Machine-learning estimates, not calculations

According to ML-HSE06, the Ta_In-V_O complex in bixbyite In2O3 (remark: shallow levels aren't counted) has a position of the +4/+2 level above the VBM of 2.09 eV.

According to estimated HSE06, Na at an interstitial site paired with P substituting for N at nearest-neighbour distance in wurtzite AlN has a binding energy (positive if they attract) (P_N(0) + Na_i(-1) → P_N–Na_i(-1)) of 0.61 eV.

At the ML-estimated HSE06 level, gallium on the scandium site paired with substitutional zinc on the scandium sublattice in bixbyite Sc2O3 (remark: shallow levels aren't counted) shows a 0/-1 level, VBM-referenced of 1.14 eV.

At the estimated HSE06 level, a vacancy of In next to interstitial Fe in CuAu-I ordered InGaAs2 (an ordered alloy) shows a binding energy (positive if they attract) (between neutral defects) of 1.75 eV.

At the ML-estimated r2SCAN level, vacancy-assisted Sc on Ti sites (with V_Ti) in TiC [Fm-3m] (rock-salt) shows a migration energy of 5.07 eV.

At the surrogate r2SCAN level, mobile interstitial Cl [+1] in bixbyite Y2O3 shows a long-range migration barrier of 1.61 eV.

At the ML-predicted HSE06 level, interstitial Cr next to interstitial vanadium (V, which isn't a vacancy) in diamond cubic Si [Fd-3m] shows a binding energy (positive if they attract) (Cr_i(0) + vanadium_i(0) → Cr_i–vanadium_i(0)) of 1.11 eV.

According to ML-estimated HSE06, Ti at a site normally held by Be adjacent to one S atom in place of a host O atom in wurtzite BeO has an energy lowering upon pairing, S_O(0) + Ti_Be(+2) → S_O–Ti_Be(+2) of 0.64 eV.

According to ML-HSE06, a complex of Br in place of one As atom and a Na atom at an interstitial site in zinc-blende AlAs [F-43m] has a reaction energy gain for Br_As(0) + Na_i(+1) → Br_As–Na_i(+1) of 0.25 eV.

At the ML-estimated HSE06 level, mobile interstitial W [+1] in ZnSe (zinc-blende) shows a migration enthalpy of 0.97 eV.

At the ML-predicted HSE06 level, a nearest-neighbor pair of Mn in place of one Si atom and F in place of one O atom in sinoite (Si2N2O) (remark: shallow levels aren't counted) shows a transition level above valence band (-1/-3) of 5.57 eV.

According to ML-HSE06, the Li_Al-Ta_Al complex in α-Al2O3 (remark: shallow levels aren't counted) has a -2/-3 level, VBM-referenced of 8.09 eV.

According to estimated DFT-HSE06, interstitial vanadium diffusion in bulk 2H-tungsten(IV) selenide (q=0) has a migration barrier of 1.37 eV.

At the ML-HSE06 level, the 1NN complex of an interstitial Fe atom with Be on the C sublattice in diamond (remark: shallow levels aren't counted) shows a charge transition level (+2/+1) below the conduction band minimum of 5.04 eV.

According to ML-estimated HSE06, a H_i interstitial beside interstitial Cu in wurtzite ZnO (remark: shallow levels aren't counted) has a transition level above valence band (+3/+2) of 0.33 eV.

According to surrogate HSE06, the Hf_Mg-Sc_Mg pair in rock-salt MgO (remark: shallow levels aren't counted) has a thermodynamic 0/-1 level above the valence band of 6.39 eV.

At the ML-HSE06 level, S on C's site next to Sn on Si's site in 3C-SiC [F-43m] (remark: shallow levels aren't counted) shows a +2/+1 ionization level above the VBM of 2.18 eV.

According to ML-predicted HSE06, one Si atom in place of a host Zn atom as a nearest neighbour of Re on the Zn sublattice in InGaZnO4 [P2/m] (an ordered alloy) (remark: shallow levels aren't counted) has a depth of the +3/+2 level below the CBM of 0.18 eV.

At the ML-r2SCAN level, Si on interstitial sites carrying total charge +2 in GaP (zinc-blende) shows a kinetic barrier to long-range diffusion of 1.18 eV.

At the ML-estimated HSE06 level, a nearest-neighbor pair of interstitial lithium and substitutional niobium on the hafnium sublattice in monoclinic HfO2 [P21/c] (remark: shallow levels aren't counted) shows a location of ε(0/-1) above the valence band edge of 5.6 eV.

At the ML-predicted HSE06 level, P substituting for N as a nearest neighbour of substitutional Zn on the B site in c-BN shows a binding energy of the -1 complex of -0.55 eV.

According to ML-predicted HSE06, a complex of W replacing a Zr atom and a missing Hf atom in Hf0.5Zr0.5O2 in hafnia's polar orthorhombic form, with Hf and Zr in alternate (001) planes has a complex binding energy with E_F at the host's own trapped hole's level of 0.23 eV.

At the surrogate HSE06 level, a defect pair of Cu-site Ca and vanadium in an interstitial position in Cu2O (dicopper oxide) [Pn-3m, no. 224] shows a binding energy E_b (energy released on pairing) for (Ca(Cu)-vanadium(i))^••• formed from Ca(Cu)^• + vanadium(i)^•• of -0.77 eV.

At the surrogate HSE06 level, fluorine in place of one phosphorus atom next to an oxygen atom at an interstitial site in zinc-blende InP shows a binding energy (positive if they attract) (F_P(0) + O_i(0) → F_P–O_i(0)) of 0.9 eV.

At the estimated r2SCAN level, diffusing Ca interstitials [+2] in zircon, ZrSiO4 shows a rate-limiting migration barrier of 0.31 eV.

At the surrogate r2SCAN level, Se atom at an interstitial site in the +4 charge state in LaAlO3 (rhombohedral) shows a migration barrier of 2.31 eV.

At the ML-estimated HSE06 level, Ga at an O site next to a Hf_Zr substitution in monoclinic ZrO2 shows a pair binding energy at total charge +1 of 0.13 eV.

At the surrogate r2SCAN level, Zr(i) in charge state +2 in ZnS (zinc-blende) shows an energy barrier for diffusion (excluding formation) of 1.42 eV.

According to ML-predicted HSE06 hybrid DFT, a complex of N-site P and a vanadium interstitial defect in wurtzite gallium(III) nitride [P63mc] (remark: shallow levels aren't counted) has a donor level (0/1+) above Ev of 2.94 eV.

At the estimated HSE06 level, the K-on-W substitution and substitutional Cu on the W site side by side in 2H-WS2 (remark: shallow levels aren't counted) shows a E(-1/-2) − E_VBM of 0.74 eV.

According to estimated HSE06, one Fe atom in an interstitial position adjacent to an interstitial F atom in hexagonal La2O3 has a binding energy (positive if they attract) (F_i(-1) + Fe_i(-2) → F_i–Fe_i(-3)) of 0.18 eV.

At the ML-predicted HSE06 level, hafnium in place of one strontium atom next to zirconium at a strontium site in antiferrodistortive SrTiO3 shows a binding energy (positive if they attract) (Fermi level at the conduction band's bottom) of 0.02 eV.